| Compound | Symmetry | Case | Method | Remark | Result |
|---|---|---|---|---|---|
| SnTe(100)/PdF₄(010) interface | - | - | ML-r2SCAN+rVV10 | this method failed a lab check | work of separation W_sep 2.89 J/m^2 |
| Os(0001)/ZrO2-terminated BaZrO₃(001) | - | - | ML-r2SCAN+rVV10 with HSE06 band edges | - | Φ_Bn 1.96 eV |
| glassy aluminum-gallium-selenium (10 at.% Al, 10 at.% Ga and 80 at.% Se) | - | - | ML-r2SCAN+D3 | a learned potential made the glass | estimated gap without tail states 1.37 eV |
| monoclinic As4 O12 V1 | P2₁ | - | ML-r2SCAN+U | - | estimated band gap 1.55 eV |
| orthorhombic Al1 Ba1 N1 O1 | Cmce | V_Ba defect, growth conditions giving the lowest defect formation energy | ML-r2SCAN with HSE06 band edges | further charges may be stable | E_form (E_F at midgap) 2.09 eV |
| PbSe2 | Pmm2 | neutral Pb vacancy, Pb-rich | ML-r2SCAN | - | defect formation energy 1.61 eV |
| amorphous Co51Fe29Ta14Hf6 | - | - | ML-r2SCAN | a learned potential made the glass | energy of formation ΔE_f 0.03 eV per atom |
| GaSb₀.₅As₀.₅/Ga₀.₅₆₂₅Al₀.₄₃₇₅Sb heterostructure, strained to GaAs (001) | - | - | ML-HSE06+SOC | this method failed a lab check | CBO (Al₀.₄₃₇₅Ga₀.₅₆₂₅Sb relative to GaAs₀.₅Sb₀.₅) -0.13 eV |
| Cu(111)/CaSnO₃(001) | - | - | ML-r2SCAN+rVV10 with HSE06 band edges | - | Φ_Bn 0.81 eV |
| rhombohedral Sr3 Y1 Zn4(101̄1) surface | R3̄m | - | ML-r2SCAN | - | γ_surf 0.73 J/m^2 |
| tetragonal O4 Pa1 Y1 | I4₁/amd | - | ML-r2SCAN | - | clamped-ion permittivity ε_∞ computed with the r2SCAN functional 5.08 |
| tetragonal Ag1 Cu7 In8 Te16(102) surface | I4̄ | - | ML-r2SCAN | - | ionisation energy 4.87 eV |
| monoclinic Ac2 O5 Ti1(001) surface | P2₁/c | from the bulk band edges | ML-r2SCAN | - | ionisation energy 5.40 eV |
| rhombohedral Na2 S5 Si2 | R3c | - | ML-optB86b-vdW | - | ΔE_f -0.93 eV per atom |
| melt-quenched amorphous Zr–Al–Co (57 at.% Zr, 26 at.% Al and 17 at.% Co) | - | - | ML-r2SCAN | a learned potential made the glass | energy of formation ΔE_f -0.20 eV per atom |
| PtSn₄ on a ZnO(0001) substrate | - | - | ML-r2SCAN with HSE06 band edges | this method failed a lab check | Φ_Bn -0.13 eV |
| trigonal CdS (cadmium(II) sulfide) | P3₂21 | V_Cd defect, growth conditions giving the lowest defect formation energy | ML-r2SCAN+rVV10 with HSE06 band edges | further charges may be stable | E_form (E_F at midgap) 1.60 eV |
| Y(0001)/Pb-terminated PbTiO₃(100) | - | - | ML-r2SCAN+rVV10 with HSE06 band edges | - | Φ_Bn 0.53 eV |
| gallium in iridium at 450 K | - | - | ML-r2SCAN | - | grain-boundary segregation free energy ΔG_seg -0.45 eV |
| monoclinic C₄H₁₀N₁₂O₂ | Cc | - | ML-HSE06 | - | estimated band gap 4.09 eV |
| BePd on a c-BN(001) substrate | - | - | ML-r2SCAN | - | specific interfacial energy 3.52 J/m^2 |
| C18H12F4MnTe2O6 | P-1 | - | ML-r2SCAN+rVV10 | - | K_0 16.0 GPa |
| trigonal K3 S8 Tl1 W2 | P3m1 | - | ML-r2SCAN+rVV10 | - | estimated band gap 2.09 eV |
| glassy In₀.₄₆Zn₀.₃₂Ga₀.₁₈Sn₀.₀₄Ox | - | - | ML-r2SCAN+rVV10 | a learned potential made the glass | energy of formation ΔE_f -1.76 eV per atom |
| Ba2RhSn | R3m | - | ML-r2SCAN+rVV10 | - | K_0 18.3 GPa |
| CrFeGe2O6 | C2/c | - | ML-r2SCAN+U and HSE06 | - | ε_∞ 3.80 |
| In(101)/PtTe₂ monolayer | - | - | ML-r2SCAN+rVV10 with HSE06 band edges | this method failed a lab check | Φ_Bn 0.60 eV |
| orthorhombic Mg2 O4 Pd1 | Imma | - | ML-r2SCAN | - | ε_∞ 4.95 |
| Au(111)/BeO(101̄0) | - | - | ML-r2SCAN+rVV10 | this method failed a lab check | work of separation W_sep 0.56 J/m^2 |
| Pt₃Ge(112) contact to ZnSe(110) | - | - | ML-r2SCAN+rVV10 with HSE06 band edges | this method failed a lab check | Φ_Bn 1.17 eV |
| AlCuV6 | Pmm2 | - | ML-r2SCAN | - | plasma energy 2.13 eV |
| orthorhombic Cu2 Nb7 S22 Tl7 | Pnma | Cl_S defect, growth conditions giving the lowest defect formation energy | ML-r2SCAN with HSE06 band edges | further charges may be stable | E_form (E_F at midgap) 0.30 eV |